Estimates for ideal, clean interfaces

formula	functional	remark	ideal work of separation [J/m2]
LaSb(100)/BaB2Se6(001) interface	ML-r²SCAN+rVV10	this method failed a lab check: work of separation	0.48
P-3m1 CaCd2P2(0001) on P63/mmc BN(0001)	ML-r²SCAN+rVV10	-	0.36
La(001)/cubic perovskite-structured KTaO3(110) stack	ML-r²SCAN+rVV10	this method failed a lab check: a work of adhesion's change between two substrates	1.74
CrI3(0001)/RbErO2(0001) interface	ML-r²SCAN+rVV10	-	0.28
Ta2N(11-2-1)/TiIr3(111) interface	ML-r²SCAN+rVV10	-	4.95
hexagonal CdS(11-20)/BeF2(10-11) interface	ML-r²SCAN+rVV10	-	0.44
P4/mmm MnIr(101) on I4/mmm NbGa3(001)	ML-r²SCAN+rVV10	-	3.87
Y4C5(100)/hexagonal Co(10-10) interface	ML-r²SCAN+rVV10	-	2.29